Estimates from a network trained on simulations for possibly hypothetical materials (not simulated directly):

InSb/In0.6875Ga0.3125As0.8125Sb0.1875, coherently strained to (001)-oriented GaSb by ML-HSE06+SOC (remark: this method failed a lab check) -> hole barrier from the first layer into the second 0.7 eV
InAs0.875P0.125/Al0.4375Ga0.5625P0.5625Sb0.4375, coherently strained to (001)-oriented In0.4375Ga0.5625As by ML-HSE06+SOC (remark: this method failed a lab check) -> hole barrier from the first layer into the second 0.0 eV